Surrogate-model predictions

The complex formed by N at the S position and Be at the Mo position (N_{S}–Be_{Mo}) in 2H-MoS2 was studied in ML-HSE06, where its binding energy for neutral pair from neutral constituents (positive = bound) equals 0.38 eV.
Within ML-predicted HSE06, the complex formed by the vanadium interstitial and B at the Si position in alpha-quartz SiO2 (space group P3_221) is found to have a binding energy for Fermi energy at the conduction band edge (positive = bound) of -0.39 eV.
Within surrogate HSE06, the complex formed by the Cr interstitial and a missing Ga atom (Cr_{i}–v_{Ga}) in monoclinic Ga2O3 is found to have a binding energy for (v_{Ga}–Cr_{i})[2+] from v_{Ga}[1-] + Cr_{i}[3+] (positive = bound) of 4.19 eV.
The complex formed by an O interstitial and Sr at the Hf position (O_{i}–Sr_{Hf}) in ordered Hf0.5Zr0.5O2 (space group Pc) (ordered alloy structure) was studied in ML-predicted HSE06, where its binding energy for (Sr_{Hf}–O_{i})[4-] from Sr_{Hf}[2-] + O_{i}[2-] (positive = bound) equals 0.18 eV.
The complex formed by the C interstitial and a missing Ga atom (C_{i}–v_{Ga}) in wurtzite GaN (space group P6_3mc) was studied in ML-HSE06, where its binding energy for (v_{Ga}–C_{i})[1-] from v_{Ga}[2-] + C_{i}[1+] (positive = bound) equals 5.12 eV.
The complex formed by Sb at the Sn position and Na at the Sn position (Sb_{Sn}–Na_{Sn}) in rutile SnO2 (space group P4_2/mnm) was studied in ML-predicted HSE06, where its binding energy for neutral pair from neutral constituents (positive = bound) equals 2.87 eV.
As on N's site next to Li on Al's site in wurtzite AlN (space group P63mc) was studied in estimated HSE06, where its binding energy for (As_{N}–Li_{Al})[2-] from As_{N}[0] + Li_{Al}[2-] (positive = bound) equals 0.43 eV.
Within ML-HSE06, the complex formed by the Be interstitial and Zr at the B position (Be_{i}–Zr_{B}) in c-BN is found to have a binding energy for neutral pair from neutral constituents (positive = bound) of 1.75 eV.
The complex formed by P at the C position and Cl at the Si position (P_{C}–Cl_{Si}) in 4H-SiC was studied in ML-estimated HSE06, where its binding energy for neutral pair from neutral constituents (positive = bound) equals 2.22 eV.
Within ML-HSE06, the complex formed by the Ni interstitial and S on a lattice site (Ni_{i}–S_{Si}) in Si-I is found to have a binding energy for (S_{Si}–Ni_{i})[0] from S_{Si}[0] + Ni_{i}[0] (positive = bound) of 0.43 eV.
Be on Mg's site next to Y on Mg's site in MgO (space group Fm-3m) was studied in estimated HSE06, where its binding energy for Fermi energy at mid-gap (positive = bound) equals 0.32 eV.
The complex formed by the Fe interstitial and the Fe interstitial (Fe_{i}–Fe_{i}) in rhombohedral LaAlO3 was studied in estimated HSE06, where its binding energy for (Fe_{i}–Fe_{i})[2+] from Fe_{i}[1+] + Fe_{i}[1+] (positive = bound) equals 0.33 eV.
As on O's site next to interstitial H in ceria (CeO2) (space group Fm-3m) was studied in surrogate HSE06, where its binding energy for neutral pair from neutral constituents (positive = bound) equals 2.18 eV.
The complex formed by C at the N position and As at the Si position (C_{N}–As_{Si}) in beta-Si3N4 (space group P6_3/m) was studied in estimated HSE06, where its binding energy for Fermi energy at the conduction band edge (positive = bound) equals -1.26 eV.
The complex formed by the Li interstitial and the Li interstitial (Li_{i}–Li_{i}) in zincblende InP was studied in ML-estimated HSE06, where its binding energy for Fermi energy at mid-gap (positive = bound) equals -0.29 eV.
Within ML-HSE06, the complex formed by the Fe interstitial and Na at the Sr position (Fe_{i}–Na_{Sr}) in tetragonal SrTiO3 is found to have a binding energy for (Na_{Sr}–Fe_{i})[1+] from Na_{Sr}[1-] + Fe_{i}[2+] (positive = bound) of 0.29 eV.
Within estimated HSE06, S on C's site next to Zn on C's site in C (space group Fd-3m) is found to have a binding energy for (S_{C}–Zn_{C})[0] from S_{C}[1+] + Zn_{C}[1-] (positive = bound) of 5.3 eV.
Within ML-HSE06, the complex formed by the Ni interstitial and the Ni interstitial (Ni_{i}–Ni_{i}) in hexagonal La2O3 is found to have a binding energy for neutral pair from neutral constituents (positive = bound) of 0.43 eV.
The complex formed by In at the Zr position and C at the O position (In_{Zr}–C_{O}) in monoclinic ZrO2 (space group P2_1/c) was studied in ML-estimated HSE06, where its binding energy for (C_{O}–In_{Zr})[5+] from C_{O}[6+] + In_{Zr}[1-] (positive = bound) equals 1.72 eV.
Within surrogate HSE06, the complex formed by Be at the Si position and B at the Si position (Be_{Si}–B_{Si}) in zincblende Si0.5Ge0.5 (space group F-43m) (ordered alloy structure) is found to have a binding energy for neutral pair from neutral constituents (positive = bound) of -0.69 eV.
The complex formed by Re at the W position and Re at the W position (Re_{W}–Re_{W}) in 2H-WSe2 was studied in estimated HSE06, where its binding energy for Fermi energy at mid-gap (positive = bound) equals -0.24 eV.
Within ML-predicted HSE06, the complex formed by the K interstitial and the Co interstitial (K_{i}–Co_{i}) in alpha-Al2O3 (space group R-3c) is found to have a binding energy for (Co_{i}–K_{i})[1+] from Co_{i}[0] + K_{i}[1+] (positive = bound) of 0.34 eV.
Within surrogate HSE06, the complex formed by Nb at the Y position and Hf at the Y position (Nb_{Y}–Hf_{Y}) in bixbyite Y2O3 is found to have a binding energy for neutral pair from neutral constituents (positive = bound) of 0.24 eV.
The complex formed by Hf at the Ti position and Fe at the Ti position (Hf_{Ti}–Fe_{Ti}) in rutile (TiO2) was studied in estimated HSE06, where its binding energy for neutral pair from neutral constituents (positive = bound) equals 0.04 eV.
The complex formed by the Co interstitial and Al at the In position (Co_{i}–Al_{In}) in cubic In2O3 was studied in ML-predicted HSE06, where its binding energy for Fermi energy at the conduction band edge (positive = bound) equals 0.31 eV.
The complex formed by the Be interstitial and Hf at the Cu position (Be_{i}–Hf_{Cu}) in cuprite (Cu2O) was studied in ML-HSE06, where its binding energy for (Hf_{Cu}–Be_{i})[1+] from Hf_{Cu}[1+] + Be_{i}[0] (positive = bound) equals 0.49 eV.
Within ML-HSE06, the complex formed by the Na interstitial and N at the O position (Na_{i}–N_{O}) in HfO2 (space group Pca2_1) is found to have a binding energy for (N_{O}–Na_{i})[0] from N_{O}[1-] + Na_{i}[1+] (positive = bound) of 0.32 eV.
The complex formed by Sc at the Zn position and S at the Se position (Sc_{Zn}–S_{Se}) in zincblende ZnSe (space group F-43m) was studied in ML-predicted HSE06, where its binding energy for Fermi energy at the valence band edge (positive = bound) equals 0.11 eV.
Within ML-HSE06, the complex formed by Sn at the Ga position and Ca at the Ga position (Sn_{Ga}–Ca_{Ga}) in zincblende GaSb (space group F-43m) is found to have a binding energy for Fermi energy at the conduction band edge (positive = bound) of 0.2 eV.
Within estimated HSE06, the complex formed by Ba at the In position and Al at the Ga position (Ba_{In}–Al_{Ga}) in InGaZnO4 (space group P2/m) (ordered alloy structure) is found to have a binding energy for neutral pair from neutral constituents (positive = bound) of 0.11 eV.
Within surrogate HSE06, the complex formed by the N interstitial and the H interstitial (N_{i}–H_{i}) in cubic Sc2O3 (space group Ia-3) is found to have a binding energy for (H_{i}–N_{i})[0] from H_{i}[1+] + N_{i}[1-] (positive = bound) of 1.16 eV.
The complex formed by Sn at the Zn position and Ca at the Zn position (Sn_{Zn}–Ca_{Zn}) in zincite (ZnO) was studied in estimated HSE06, where its binding energy for (Ca_{Zn}–Sn_{Zn})[2+] from Ca_{Zn}[0] + Sn_{Zn}[2+] (positive = bound) equals 0.08 eV.